Values estimated by a neural network (not calculations).

When rhombohedral MgAlTe2 in No. 166 is calculated with ML-r²SCAN+rVV10, the interband ε2 (1.5 eV) is 1.70.